Estimates for ideal, clean interfaces

Within ML-predicted r2SCAN+rVV10, Cmcm TaB(010) on R-3m RbLuO2(10-14) (remark: this method failed a lab check: work of separation) is found to have a work of interfacial separation of 1.7 J m-2.
P-3m1 SrMg2Sb2(0001) on F-43m CdS(110) was studied in ML-predicted r2SCAN+rVV10, where its work of interfacial separation equals 0.84 J m-2.
ZrS(001) deposited on NbGa3(101) was studied in ML-predicted r2SCAN+rVV10, where its work of interfacial separation equals 1.11 J m-2.
P6322 Ni3N(10-11) on Fm-3m Pd(100) was studied in ML-predicted r2SCAN+rVV10, where its work of interfacial separation equals 3.75 J m-2.
Within ML-predicted r2SCAN+rVV10, Pd(110) deposited on SnF4(001) (remark: this method failed a lab check: work of separation) is found to have a work of interfacial separation of 0.53 J m-2.
Within ML-predicted r2SCAN+rVV10, WN(0001) deposited on Sn(101) is found to have a work of interfacial separation of 3.29 J m-2.
Within ML-predicted r2SCAN+rVV10, V8N(100) deposited on SnF3(100) (remark: this method failed a lab check: work of separation) is found to have a work of interfacial separation of 2.76 J m-2.
Cs2P3(001) deposited on Ag2BaGeS4(001) was studied in ML-predicted r2SCAN+rVV10, where its work of interfacial separation equals 0.36 J m-2.